# Predictions of a model fitted to DFT for possibly hypothetical materials (not first-principles results)

When Mn1 Te2 Zr1 in Pc, monoclinic is calculated with ML-r2SCAN+rVV10, the energetic preference for ferromagnetism over the lowest-lying alternative ordering is -47 meV per magnetic atom.
When Mo2 O7 V1 in P2/c, monoclinic is calculated with ML-r2SCAN+rVV10, the energetic preference for ferromagnetism over the lowest-lying alternative ordering is -4 meV per magnetic atom.